At the ML-r2SCAN+rVV10 level, BiCu₂SbS₄ in P2₁/c, monoclinic shows an electron effective mass of 0.5 electron masses.
According to ML-DFT (r2SCAN), MgBeO₂ in Pna2₁, orthorhombic has an electron effective mass of 0.5 electron masses.
According to ML-r2SCAN+rVV10, Cs₇SrPbI₁₁ in R3̄, rhombohedral has an electron effective mass of 1.6 electron masses.
According to ML-r2SCAN+rVV10, Rb₂LiBiCl₆ in Fm3̄m, cubic has an electron effective mass of 0.7 electron masses.
According to ML-DFT (r2SCAN), Sr₃Ca₂₁Al₈As₂₄ in P2₁/c, monoclinic has an electron effective mass of 0.8 electron masses.
According to ML-r2SCAN+rVV10, NaBaP in P-62m has an electron effective mass of 0.4 electron masses.
At the ML-HSE06 with spin-orbit coupling where it matters, over all directions level, BiLa(BO3)2 in C2 shows an electron effective mass of 0.9 electron masses.
According to ML-r2SCAN+rVV10, C₁₄H₁₅Cl₂N₃Zn in P1̄, triclinic has an electron effective mass of 7 electron masses.
According to ML-r2SCAN+rVV10, C₂₆H₂₀O₆ in P1̄, triclinic has an electron effective mass of 6 electron masses.
According to ML-HSE06 with spin-orbit coupling where it matters, KScGaTe₇ in P4/ncc, tetragonal has an electron effective mass of 0.5 electron masses.
According to ML-r2SCAN+U, Be₅Zn₂Cu₃F₂₀ in Fdd2, orthorhombic has an electron effective mass of 38 electron masses.
According to ML-DFT (r2SCAN), RbSnF₃ in R3̄, rhombohedral has an electron effective mass of 1.1 electron masses.
At the ML-DFT (r2SCAN) level, K₉Ba₄Pd₅F₃₀ in Pm, monoclinic shows an electron effective mass of 15 electron masses.
At the ML-r2SCAN+rVV10 level, Ba3V2Cd2As2O7 in P63/mmc shows an electron effective mass of 2.1 electron masses.
At the ML-r2SCAN+rVV10 level, ordered AlSb₀.₅P₀.₅ in I4̄2d, tetragonal shows an electron effective mass of 0.3 electron masses.
According to ML-r2SCAN+rVV10, C₆H₂O₂Ta₂Cl₂ in P1̄, triclinic has an electron effective mass of 4 electron masses.
According to ML-r2SCAN+rVV10, Rb6OCl4 in R-3c has an electron effective mass of 0.5 electron masses.
According to ML-r2SCAN+U, MgZnCoF₆ in P3̄1c, trigonal has an electron effective mass of 32 electron masses.
According to ML-r2SCAN+rVV10, C5H7N9 in Pc has an electron effective mass of 7 electron masses.
At the ML-DFT (r2SCAN) level, calcium titanium silicate (CaTiSiO₅) in Cc, monoclinic shows an electron effective mass of 2.3 electron masses.
At the ML-r2SCAN+rVV10 level, niobium pentafluoride (NbF₅) in P2₁, monoclinic shows an electron effective mass of 10 electron masses.
At the ML-r2SCAN+rVV10 level, CsTlSe in P4/nmm, tetragonal shows an electron effective mass of 0.4 electron masses.
At the ML-r2SCAN+rVV10 level, C₁₂H₁₉Cl₂Br₃OPd in P1̄, triclinic shows an electron effective mass of 8 electron masses.
At the ML-r2SCAN+U level, CuCo2O4 in P-31m shows an electron effective mass of 4 electron masses.
According to ML-DFT (r2SCAN), KTlZrF6 in C2/m has an electron effective mass of 1.5 electron masses.
According to ML-DFT (r2SCAN), Sn8O5(VO4)(VO3)3 in Cm has an electron effective mass of 6 electron masses.
At the ML-DFT (r2SCAN) level, Ba4Ca9P6Br4O26 in R-3m shows an electron effective mass of 0.8 electron masses.
According to ML-DFT (r2SCAN), CaGe₂B₆ in R3m, rhombohedral has an electron effective mass of 0.4 electron masses.
At the ML-r2SCAN+rVV10 level, Cs₂SnSe₂S in C2/m, monoclinic shows an electron effective mass of 0.6 electron masses.
According to ML-r2SCAN, without spin-orbit coupling, over all directions, C13H8Br2INO in P-1 has an electron effective mass of 6 electron masses.
According to ML-DFT (r2SCAN), NaAu(IO₃)₄ in P1, triclinic has an electron effective mass of 6 electron masses.
At the ML-r2SCAN+rVV10 level, BaSrTiO4 in P21/m shows an electron effective mass of 0.7 electron masses.